Rough figures, taken from calculations and perturbed at random.

For interstitial lithium diffusion in ordered zinc-blende In0.5Ga0.5As (P-4m2, q = +1), the upper bound for the barrier height of long-range 3-D migration expected from approximate DFT-r2SCAN is about 0.57 eV.
The approximate DFT-r2SCAN upper bound for the barrier height of long-range 3-D migration for interstitial copper diffusion in polar orthorhombic hafnium oxide (Pca21, q = +1) is 2.94 eV.
Checked the approximate DFT-r2SCAN upper bound for the barrier height of long-range 3-D migration for interstitial chromium diffusion in polar orthorhombic hafnium oxide (Pca21, q = +3, unpaired electrons: 3) and got about 4.25 eV.
Estimated upper bound for the barrier height of long-range 3-D migration for interstitial phosphorus diffusion in ordered ferroelectric Hf0.5Zr0.5O2 (Pc, q = -1) (approximate DFT-r2SCAN): 1.90 eV.
The upper bound for the barrier height of long-range 3-D migration that approximate DFT-r2SCAN assigns to interstitial lithium diffusion in β-gallium oxide (C2/m, q = +1) is about 1.67 eV.
For vacancy-mediated arsenic diffusion on the nitrogen sublattice in β-silicon nitride (P63/m, q = +1), approximate DFT-r2SCAN gives the upper bound for the barrier height of long-range 3-D migration as about 5.38 eV.
Approximate DFT-r2SCAN predicts the upper bound for the barrier height of long-range 3-D migration for interstitial molybdenum diffusion in monoclinic hafnium oxide (P21/c, q = +2, unpaired electrons: 2) to be about 3.40 eV.
The upper bound for the barrier height of long-range 3-D migration obtained with approximate DFT-r2SCAN for vacancy-mediated sulfur diffusion on the selenium sublattice in bulk 2H-tungsten diselenide (P63/mmc, q = 0) is 5.78 eV.
With exchange and correlation described by approximate DFT-r2SCAN, the upper bound for the barrier height of long-range 3-D migration for interstitial nitrogen diffusion in rhombohedral lithium tantalate (R3c, q = +3) is about 1.2 eV.
What does approximate DFT-r2SCAN give for the upper bound for the barrier height of long-range 3-D migration of vacancy-mediated gallium diffusion on the nickel sublattice in orthorhombic nickel monosilicide (Pnma)? 2.37 eV.
Result for As migration by the interstitial mechanism in HfO2 (Pca21, polar orthorhombic, charge -1), approximate DFT-r2SCAN level, upper bound for the barrier height of long-range 3-D migration: about 1.9 eV.
Applied to Cl migration by the interstitial mechanism in ZrO2 (P21/c, monoclinic, charge +1) (remark: The r2SCAN search in 96 sites also met a path whose top is at only about 1.2 eV), approximate DFT-r2SCAN gives the upper bound for the barrier height of long-range 3-D migration as about 2.52 eV.
With exchange and correlation described by approximate DFT-r2SCAN, the upper bound for the barrier height of long-range 3-D migration for interstitial tantalum diffusion in monoclinic hafnium oxide (P21/c, q = +5) is about 2.84 eV.
If you need the upper bound for the barrier height of long-range 3-D migration for vacancy-mediated sulfur diffusion on the oxygen sublattice in monoclinic zirconia (P21/c, q = +2), approximate DFT-r2SCAN gives 2.66 eV.
[approximate DFT-r2SCAN] The upper bound for the barrier height of long-range 3-D migration for interstitial zirconium diffusion in θ-alumina (C2/m, q = +2) is 3.0 eV.
For a system consisting of interstitial bromine diffusion in monoclinic hafnium oxide (P21/c, q = +1), the approximate DFT-r2SCAN upper bound for the barrier height of long-range 3-D migration is about 2.2 eV.
Method: approximate DFT-r2SCAN; property: upper bound for the barrier height of long-range 3-D migration; structure: interstitial titanium diffusion in 4H-silicon carbide (P63mc, q = +2, unpaired electrons: 2); value: 3.75 eV.
